Machine-learning estimates, not calculations

orthorhombic titanium monoboride (001)/monoclinic scandium disilicate (010) stack by surrogate r2SCAN+rVV10 (remark: this method failed a lab check: work of separation) -> work of separation 2.2 J/m^2
hexagonal molybdenum mononitride (112̄0)/tetragonal copper dialuminide (211) stack by surrogate r2SCAN+rVV10 -> work of separation 2.9 J/m^2
P63/mmc Ti2AlC(0001) on Fm-3m Cs2PtCl6(111) by surrogate r2SCAN+rVV10 (remark: this method failed a lab check: work of separation) -> work of separation 1.9 J/m^2
tetragonal tungsten disilicide (101)/cubic ZrW₂(110) stack by surrogate r2SCAN+rVV10 -> work of separation 4.9 J/m^2
P63/mmc Cr2AlC(10-10) on Cmcm VB(010) by surrogate r2SCAN+rVV10 -> work of separation 4.1 J/m^2
cubic cesium tellurium bromide (111)/cubic zinc selenide (111)B stack by surrogate r2SCAN+rVV10 -> work of separation 0.4 J/m^2
orthorhombic Sr₂PdO₃(001)/cubic hafnium oxide (111) stack by surrogate r2SCAN+rVV10 -> work of separation 0.6 J/m^2
hexagonal yttrium diboride (112̄0)/orthorhombic scandium digermanide (010) stack by surrogate r2SCAN+rVV10 -> work of separation 2.8 J/m^2